Estimates, from a fitted model

Columns: ML-estimated optical dielectric constant; ML-estimated highest phonon frequency [cm⁻¹]; ML-estimated Debye temperature [K]
Al0.41In0.05Ga0.54P0.04N0.96: 4.8, 760, 674
Na2CdSnS1.61Se2.39: 4.7, 340, 185
Sm2CoO4: 4.6, 640, 387
Yb4GdAlO9: 3.6, 740, 413
SrInF5: 2.3, 520, 320
Br4MoO: 5.6, 770, 135
Ba2Al12Mg2O22: 2.7, 960, 563
SrAl2Y2O7: 3.7, 750, 655
Mg0.69Nb1.31Pb1.83O6.39: 5.5, 840, 340
MnTa2S6: 13, 390, 234
EuBr3: 4.3, 180, 149
GdRuO3 (Pnma): 7.2, 620, 407
TbCdO3: 4.3, 610, 342
BaZn2N2 (P-3m1): 7.3, 480, 384
S0.9Se0.1: 5.1, 490, 179
CoGaO3: 5.1, 710, 573
CaMg3Si2: 14, 300, 525
LiNbSnO5: 4.2, 870, 480
BrClO: 4.1, 830, 138
Pb1.83Mg0.9Nb1.1O6.39: 5.5, 810, 347
Fe(IO3)2: 4.6, 860, 261
Al0.23In0.0194Si0.0006Ga0.75N: 4.8, 750, 655
HgY2B2O7: 3.5, 1200, 418